Estimated by a model fitted to DFT

| Crystal | Theory | Remark | Work of separation [J/m²] |
|---|---|---|---|
| cubic Al(100)/orthorhombic Pd3B(001) | ML-r2SCAN+rVV10 | - | 3.34 |
| cubic ThTe(110)/orthorhombic CdP2(100) | ML-r2SCAN+rVV10 | this method failed a lab check: work of separation | 1.17 |
| tetragonal CoGa3(111)/tetragonal In(101) | ML-r2SCAN+rVV10 | - | 1.51 |
| Mg(0001) on C-ended W2C(110) (ζ-Fe2N structure) | ML-r2SCAN+rVV10 | this method has passed no lab check, and failed one on pairs that react | 2.38 |